Surrogate-model predictions

{"formula": "IrSi (010) [Pnma]/Ag2MoO4 (111) [Fd-3m] interface", "xc": "surrogate r2SCAN+rVV10", "remark": "this method failed a lab check: work of separation", "interfacial work of separation [J/m²]": 1.46}
{"formula": "Nb2C (100) [Pnma]/Cr3Si (100) [Pm-3n] interface", "xc": "surrogate r2SCAN+rVV10", "interfacial work of separation [J/m²]": 4.9}
{"formula": "Ti5Te4 (100) [I4/m]/V2C (110) [Pbcn] interface", "xc": "surrogate r2SCAN+rVV10", "interfacial work of separation [J/m²]": 1.72}
{"formula": "Pd(111) on TiC(110) (rock salt structure)", "xc": "surrogate r2SCAN+rVV10", "remark": "this method has passed no lab check, and failed one on pairs that react", "interfacial work of separation [J/m²]": 4.36}
{"formula": "P63/mmc Nb2AlC(10-10) on P63/mmc Tc(10-10)", "xc": "surrogate r2SCAN+rVV10", "interfacial work of separation [J/m²]": 3.29}
{"formula": "I-42m Cu2CdGeTe4(001) on F-43m AlAs(100)", "xc": "surrogate r2SCAN+rVV10", "interfacial work of separation [J/m²]": 0.93}
{"formula": "TaB (010) [Cmcm]/Nb2B3 (111) [Cmcm] interface", "xc": "surrogate r2SCAN+rVV10", "interfacial work of separation [J/m²]": 4.62}
{"formula": "FeRh (110) [Pm-3m]/SrAgP (10-10) [P63/mmc] interface", "xc": "surrogate r2SCAN+rVV10", "remark": "this method failed a lab check: work of separation", "interfacial work of separation [J/m²]": 1.66}
{"formula": "TaB2 (10-12) [P6/mmm]/Tl (10-10) [P63/mmc] interface", "xc": "surrogate r2SCAN+rVV10", "interfacial work of separation [J/m²]": 1.96}
{"formula": "Lu2Ti2O7 (110) [Fd-3m]/Cs2SnCl6 (110) [Fm-3m] interface", "xc": "surrogate r2SCAN+rVV10", "interfacial work of separation [J/m²]": 0.47}
{"formula": "P63/mmc Ti2InN(0001) on P-3m1 CaZn2P2(0001)", "xc": "surrogate r2SCAN+rVV10", "remark": "this method failed a lab check: work of separation", "interfacial work of separation [J/m²]": 2.89}
{"formula": "AlTi4N3 (0001) [P63/mmc]/Ti6Ge5 (010) [Ibam] interface", "xc": "surrogate r2SCAN+rVV10", "interfacial work of separation [J/m²]": 4.37}
{"formula": "Cr(110) on YF3(001) (β-YF3 structure)", "xc": "surrogate r2SCAN+rVV10", "remark": "this method failed a lab check: a work of adhesion's change between two substrates", "interfacial work of separation [J/m²]": 0.94}
{"formula": "Nb3Sn (110) [Pm-3n]/PtIn2 (110) [Fm-3m] interface", "xc": "surrogate r2SCAN+rVV10", "interfacial work of separation [J/m²]": 3.25}
{"formula": "CaZrO3 (100) [Pnma]/TiCoSb (110) [F-43m] interface", "xc": "surrogate r2SCAN+rVV10", "interfacial work of separation [J/m²]": 2.2}
{"formula": "Ga (100) [Cmce]/CoSi2 (111) [Fm-3m] interface", "xc": "surrogate r2SCAN+rVV10", "interfacial work of separation [J/m²]": 1.84}